Calculated results with some random noise added

Within approximate r2SCAN, Ag on interstitial sites, q = +1 in HfSiO4 in I41/amd (zircon-type) is found to have a kinetic barrier to long-range diffusion (along [0 0 1]) of 0.32 eV.

Au migration by the interstitial mechanism in InGaAs2 in P-4m2 (ordered zinc-blende, charge +1) was studied in approximate r2SCAN, where its energy barrier for diffusion (excluding formation) (within the (0 0 1) plane) equals 0.4 eV.

Within approximate r2SCAN, interstitial chromium diffusion in SrTiO3 in I4/mcm (tetragonal, charge +2, unpaired electrons: 4) (remark: The search reached its limit of time before it had tried every likely hop, so a lower path is likelier than usual; The lowest form's or the saddle's largest moves, in the smaller cell and then in HSE06, add up to over 0.8 Å, so HSE06's value is less sure) is found to have a migration enthalpy (in all three dimensions) of 2.06 eV.

Mobile interstitial Mo carrying total charge +6 in In2O3 (bixbyite) was studied in approximate HSE06 (remark: r2SCAN's barrier changed by -0.56 eV from the smaller supercell to the larger, so it may not be converged in the cell's size; In r2SCAN another form that isn't compact lies up to 0.7 eV below the one that the barrier counts from; The lowest form's or the saddle's largest moves, in the smaller cell and then in HSE06, add up to over 0.8 Å, so HSE06's value is less sure), where its long-range migration barrier (in all three dimensions) equals 2.56 eV.

Within approximate r2SCAN, Si substituting Al and migrating via a Al vacancy in charge state -2 in wurtzite AlN is found to have a migration barrier (within the (0 0 1) plane) of 3.28 eV.

In migration by the vacancy mechanism in TaN in P-6m2 (WC-type, on Ta's site, paired with a vacancy of Ta) was studied in approximate r2SCAN, where its diffusion barrier (within the (0 0 1) plane) equals 4.51 eV.

The P_Te-V_Te pair with charge +1 in CdTe in F-43m (zinc-blende) was studied in approximate r2SCAN, where its migration barrier (in all three dimensions) equals 2.08 eV.

O_i in Ir (fcc) was studied in approximate r2SCAN, where its activation energy for migration (in all three dimensions) equals 3.23 eV.

Within approximate r2SCAN, S atom at an interstitial site with charge +2 in LiTaO3 (rhombohedral) is found to have a rate-limiting migration barrier (in all three dimensions) of 0.88 eV.

Within approximate r2SCAN, interstitially diffusing Si in charge state +2 in WS2 (bulk 2H) (remark: r2SCAN's barrier changed by -0.11 eV from the smaller supercell to the larger, so it may not be converged in the cell's size) is found to have a migration barrier (within the (0 0 1) plane) of 1.77 eV.

Within approximate r2SCAN, C in interstitial configuration carrying total charge +4 in YF3 in Pnma (orthorhombic) is found to have a migration barrier (along [0 1 0]) of 2.64 eV.

Within approximate r2SCAN, S(O) diffusing via V(O), q = 0 in Al2O3 in R-3c (corundum) (remark: At the highest saddle the closed shell isn't the lowest electronic state) is found to have an activation energy for migration (within the (0 0 1) plane) of 4.64 eV.